Estimates, from a fitted model

Columns: ML-estimated average volume per atom [Å³]; ML-estimated thermal conductivity κ [W/(m K)]
Ba3CrF9H2O 14.35 1.06
CaPb2WO6 14.34 1.31
Cr3Tl2EuSi2O12 12.83 2.99
Ce15Br8N25 16.98 7.1
Ag2H10C5O2N4 10.14 1.17
HoK3Ge2O7 16.42 1.93
BH8Zn5N2F3 10.81 1.38
Co11B8 8.49 15.7